- Sc3Mg2Cu2 (space group Cmmm, No. 65): ML-DFT (r2SCAN) Debye temperature 320 K